Formula & Symmetry & Case & Functional & Median mean free path Λ of thermal energy carriers [nm] \\
\hline
Sr$_{3}$ZnO$_{4}$ & No. 71 & 300 K & ML-r²SCAN & 15.2 \\
La$_{6}$InFe$_{3}$Sb$_{3}$Te$_{18}$ & No. 4 & 300 K & ML-r²SCAN & 15.0 \\
Al$_{2}$Se$_{2}$S & No. 166 & 300 K & ML-r²SCAN+rVV10 & 37 \\
Sr4SnAs4 & P-43n & at 300 K & ML-r²SCAN & 38 \\
LiGdTe$_{2}$O$_{8}$ & No. 15 & 300 K & ML-r²SCAN & 32.6 \\
strontium ferrate(VI) & No. 62 & 300 K & ML-r²SCAN & 4.0 \\
Sr$_{5}$ZnGe$_{3}$O$_{12}$ & No. 2 & 300 K & ML-r²SCAN & 10.5 \\
InAlTe$_{3}$ & No. 36 & 300 K & ML-r²SCAN+rVV10 & 51 \\
barium phosphide & No. 164 & 300 K & ML-r²SCAN+rVV10 & 17.8 \\
AsSe & P21/c & at 300 K & ML-r²SCAN+rVV10 & 10.0 \\
Sr$_{4}$CoNbO$_{8}$ & No. 65 & 300 K & ML-r²SCAN+U & 46 \\
YAlTeO$_{6}$ & No. 163 & 300 K & ML-r²SCAN & 52 \\
CdZnS$_{2}$ & No. 122 & 300 K & ML-r²SCAN+rVV10 & 207 \\
La$_{2}$SnTe$_{4}$ & No. 12 & 300 K & ML-r²SCAN+rVV10 & 13.1 \\
GaSc3N4 & P-43m & at 300 K & ML-r²SCAN & 81 \\
PbVO(PO$_{4}$) & No. 15 & 300 K & ML-r²SCAN+U & 3.9 \\